Neural-network predictions for real and hypothetical materials (not simulated directly)

Task: estimate the ML-r2SCAN meta-GGA result for the (107) Fe2O4W3 surface (space group #139).
Answer: electron work function 4.2 eV

Task: estimate the ML-r²SCAN+rVV10 result for bilayer YSCl (remark: this method failed a lab check).
Answer: reversible work of separation per unit interface area 0.20 J/m²

Task: estimate the ML-r²SCAN+rVV10 result for the (100) BiInK4Sc2Te8 surface (space group #11).
Answer: specific surface energy 0.4 J/m²

Q: What does ML-r²SCAN+rVV10 give for amorphous In65Zn18Sb17 oxide (remark: a learned potential made the glass)?
A: The ρ is 6.6 g/cm^3.

Task: estimate the ML-r2SCAN meta-GGA result for VCoNi8 (space group P21/c).
Answer: enthalpy of formation 0.0 eV/atom

Task: estimate the ML-r2SCAN meta-GGA result for C3SiTi4 MAX phase (remark: without LO-TO splitting).
Answer: top zone-centre optical mode 693 cm-1

Task: estimate the ML-r²SCAN+rVV10 result for a-Te-Bi (23 at.% Bi, balance Te) (remark: a learned potential made the glass).
Answer: Young's modulus 21 GPa

Task: estimate the ML-r2SCAN meta-GGA result for AuCu7Hf10MgSn3 (space group #5).
Answer: enthalpy of formation -0.3 eV/atom